formula, functional, free energy of segregation to grain boundaries [eV]
solid solution of bromine in copper at a temperature of 700 K, ML-DFT-r2SCAN, -1.12
solid solution of hydrogen in titanium at a temperature of 600 K, ML-DFT-r2SCAN, 0.01
solid solution of yttrium in nickel at a temperature of 750 K, ML-DFT-r2SCAN, -1.68
solid solution of fluorine in nickel at a temperature of 550 K, ML-DFT-r2SCAN, -1.46
Ga in Al at 850 K, ML-DFT-r2SCAN, -0.24
solid solution of nitrogen in rhodium at a temperature of 700 K, ML-DFT-r2SCAN, -0.88
Te in Ni at 500 K, ML-DFT-r2SCAN, -0.94
solid solution of antimony in silver at a temperature of 900 K, ML-DFT-r2SCAN, -0.15
Tl in W at 700 K, ML-DFT-r2SCAN, -1.87
solid solution of gold in nickel at a temperature of 650 K, ML-DFT-r2SCAN, -0.61
solid solution of boron in tungsten at a temperature of 500 K, ML-DFT-r2SCAN, -3.41
solid solution of indium in aluminum at a temperature of 450 K, ML-DFT-r2SCAN, -0.52
solid solution of vanadium in ruthenium at a temperature of 550 K, ML-DFT-r2SCAN, -0.18
Al in W at 550 K, ML-DFT-r2SCAN, -0.56
solid solution of iodine in iridium at a temperature of 550 K, ML-DFT-r2SCAN, -1.81
solid solution of mercury in nickel at a temperature of 650 K, ML-DFT-r2SCAN, -0.80
solid solution of nitrogen in copper at a temperature of 550 K, ML-DFT-r2SCAN, -0.62
solid solution of gold in nickel at a temperature of 750 K, ML-DFT-r2SCAN, -0.60
As in hcp Co at 850 K, ML-DFT-r2SCAN, -0.48
Sn impurity in HCP Co at T = 500 K, ML-DFT-r2SCAN, -0.57
solid solution of strontium in nickel at a temperature of 900 K, ML-DFT-r2SCAN, -2.15
solid solution of tantalum in ruthenium at a temperature of 700 K, ML-DFT-r2SCAN, -0.25
Cd in Al at 900 K, ML-DFT-r2SCAN, -0.37
solid solution of sodium in silver at a temperature of 750 K, ML-DFT-r2SCAN, -0.24